Machine-learning estimates, not calculations

Calculations on the SrMoO<sub>4</sub>(112) (scheelite type)–Cd(0001) interface with estimated r²SCAN+rVV10 (remark: this method failed a lab check: a work of adhesion's change between two substrates) yield an interfacial work of separation of 0.42 J/m^2.

With estimated r²SCAN+rVV10, we obtain for the C15 YNi<sub>2</sub>(100)/cubic Ca<sub>3</sub>BiN(110) interface (remark: this method failed a lab check: work of separation) an interfacial work of separation of 1.82 J/m^2.

Calculations on the orthorhombic ZrGe<sub>2</sub>(001)/tetragonal Si<sub>3</sub>Ge(112) [diamond structure (110)] interface with estimated r²SCAN+rVV10 (remark: this method failed a lab check: work of separation) yield an interfacial work of separation of 1.83 J/m^2.

Calculations on the orthorhombic Ta<sub>5</sub>B<sub>6</sub>(010)/orthorhombic AuSn<sub>4</sub>(010) interface with estimated r²SCAN+rVV10 yield an interfacial work of separation of 2.16 J/m^2.